Compound; Symmetry; Theory; Lowest photon energy with direct absorption coefficient α_dir ≥ 10 μm⁻¹ [eV]
AgAlO₂; P6₃/mmc, no. 194; ML-r²SCAN shifted to the HSE06 gap+SOC; 4.25
SiBi₂Te₂I₃Cl; P3m1, no. 156; ML-r²SCAN shifted to the HSE06 gap+SOC; 1.57
K₂ThF₆; P321, no. 150; ML-r²SCAN shifted to the HSE06 gap; 9.62
CuRuF₆; R-3, no. 148; ML-r²SCAN shifted to the HSE06 gap; 2.03
K₆LiZr₃NbO₁₅; P-1, no. 2; ML-r²SCAN shifted to the HSE06 gap; 5.77
C₁₁H₉Cl₂Y₃Se; P-1, no. 2; ML-r²SCAN+rVV10 shifted to the HSE06 gap; 3.80
CsRb2Ge2I7; C2/m; ML-r²SCAN+rVV10 shifted to the HSE06 gap; 2.21
RaAgBSe₃; P-1, no. 2; ML-r²SCAN+rVV10 shifted to the HSE06 gap; 3.07